These calculated values have been blurred a little, so none is exact.

[approximate PBE0] The trap level E_t − E_v (0/-1) for a substitutional Sc impurity at the Mg site paired with a missing Mg atom in periclase (MgO) is 1.38 eV.
What does approximate HSE06 give for the trap level E_t − E_v (+2/+1) of a substitutional In impurity at the Zn site paired with a substitutional Sn impurity at the Zn site in wurtzite ZnO (P63mc)? about 1.48 eV.
Our approximate HSE06 estimate of the trap level E_t − E_v (-1/-2) for a substitutional Zn impurity at the Al site paired with a missing O atom in α-Al2O3 (R-3c) (remark: at or just beyond a band edge in HSE06) is about 7.71 eV.
In this work, the trap level E_t − E_v (+6/0) for a substitutional C impurity at the O site paired with a substitutional W impurity at the Hf site in monoclinic ordered Hf0.5Zr0.5O2 (Pc, alloy in an ordered configuration) (remark: the host may rearrange around C_O–W_Hf(+6); C_O–W_Hf(+6) may not be converged) at the approximate HSE06 level is about 2.70 eV.
With approximate HSE06, the trap level E_t − E_v (0/-1) for a substitutional Be impurity at the Ga site paired with a substitutional Zn impurity at the Ga site in β-Ga2O3 is 1.23 eV.
The trap level E_t − E_v (0/-2) obtained with approximate HSE06 for a H interstitial defect paired with a H interstitial defect in 4H-SiC (P63mc) is 2.9 eV.
Applied to C on Si's site next to P on Si's site in beta-Si3N4 (P63/m), approximate PBE0 gives the trap level E_t − E_v (+1/0) as 2.80 eV.
